At the ML-r²SCAN with HSE06 band edges level, the Vac_F defect in orthorhombic Ba₃F₁₀Si (Cmcm, #63) (remark: further charges may be stable) shows a (0/1-) thermodynamic transition level above the valence band edge of 8.24 eV.

At the ML-r²SCAN level, a (112̄0)-oriented surface of rhombohedral Ag₁₆Ba₂Co (R3m, #160) shows a specific surface energy of 0.84 J/m².

According to ML-DD-RSH-CAM, the Se_Si defect in orthorhombic GaO₅ScSi (Pnma, #62) (remark: further charges may be stable) has a (1+/0) thermodynamic transition level above the valence band edge of 3.89 eV.

According to ML-r²SCAN on a learned potential's paths, vacancy-mediated Nd self-diffusion in cubic CsNdO₅S (Ia3̄, #206) (ion charge: 3, path: the easiest) has a migration energy of 2.51 eV.

According to ML-r²SCAN with HSE06's shift, amorphous Zr–La–B–Ta–O–N (27.6 at.% Zr, 3.2 at.% La, 2.9 at.% B, 2.1 at.% Ta, 53.3 at.% O and 10.9 at.% N) (remark: a learned potential made the glass; this method failed a lab check) has an estimated Tauc-plot optical bandgap of 3.81 eV.

According to ML-HSE, monoclinic CoF₁₂LiZn₄ (P2₁/m, #11) has an estimated Eg of 3.50 eV.

According to ML-r²SCAN, monoclinic B₁₆TaW₁₅ (C2/m, #12) has a G of 205 GPa.

According to ML-DD-RSH-CAM, the N_S defect in monoclinic CaIn₃LaS₇ (P2₁, #4) (remark: further charges may be stable) has a (0/1-) thermodynamic transition level above the valence band edge of 1.07 eV.